MgSiAs2 (110) surface (I-42d) by ML-RPBE -> energy of hydrogen adsorption with the revised Perdew–Burke–Ernzerhof (RPBE) functional 0.13 eV
Mg3ScPt8 (0001) surface (P3m1) by ML-RPBE -> energy of hydrogen adsorption with the revised Perdew–Burke–Ernzerhof (RPBE) functional -0.43 eV